Note: every value here is a machine-learned estimate of the named method's result; none was calculated or measured. Some random noise has been added.

Result for a single As atom replacing Sn in the first coordination shell of Cu substituting for Sn in SnO2, ML-HSE06 level, pair dissociation energy (energy needed to split the neutral pair into isolated neutral defects): about 2.0 eV.
The ML-HSE06 pair dissociation energy (energy needed to split the neutral pair into isolated neutral defects) for substitutional N on the O site in the first coordination shell of the Nb_i defect in zircon, ZrSiO4 is 4.94 eV.
The value we adopt for the ML-HSE06 pair dissociation energy (energy needed to split the neutral pair into isolated neutral defects) of the Br_N substitutional defect as a nearest neighbour of the Cl_i defect in AlN is about 2.5 eV.
For the Cr-on-Mo substitution immediately neighbouring the Ag interstitial in MoS2 (P63/mmc), ML-HSE06 gives the pair binding energy (neutral charge states, negative if unbound) as 0.7 eV.
With exchange and correlation described by ML-HSE06, the pair binding energy (neutral charge states, negative if unbound) for the S-on-O substitution directly beside an extra Cu atom between lattice sites in rutile GeO2 is 0.17 eV.
For reference, the ML-HSE06 binding energy (energy released when two neutral defects form a neutral pair) for substitutional Ta on the Ca site and the N_i defect on neighbouring sites in fluorite CaF2 is 7.25 eV.
System: an added Ti atom on top of the layer with a single Sn atom replacing Mo as its nearest neighbour in monolayer MoSe2; functional: ML-HSE06; defect binding energy (pair and separate parts all uncharged, positive means bound): 2.6 eV.
The ML-HSE06 number for the neutral binding energy (referenced to the two isolated neutral defects, positive if pairing is favoured) of a defect pair in SiC (F-43m) with Cl occupying one C site next to Sb occupying one C site is about 0.4 eV.
Estimated pair stabilization energy (energy saved by combining two neutral defects into a neutral complex) for the first-neighbour pair formed by interstitial Ru and interstitial Ti in orthorhombic Si2N2O (ML-HSE06): 2.7 eV.
For N at an interstitial site immediately neighbouring Y substituting for In in In2O3, we find the ML-HSE06 association energy (energy released on pairing, with all species neutral) to be 0.6 eV.
The short answer is that the ML-HSE06 neutral binding energy (referenced to the two isolated neutral defects, positive if pairing is favoured) for In substituting for Si with the Pd interstitial as its nearest neighbour in ZrSiO4 is 5.4 eV.
The table lists the ML-HSE06 pair binding strength (energy by which the neutral pair lies below its separate neutral constituents) for the Te monovacancy and Cu at a site normally held by Te side by side in monolayer MoTe2 as -0.3 eV.
